Machine-learning estimates, not calculations

| formula | method | work of separation per unit area [J/m^2] |
|---|---|---|
| I41/amd YSi2(001) on Fd-3m PrPt2(111) | ML-estimated r2SCAN+rVV10 | 3.23 |
| L21 Co$_{2}$FeSi(110)/tetragonal Mo$_{3}$B$_{2}$(100) interface | ML-estimated r2SCAN+rVV10 | 4.87 |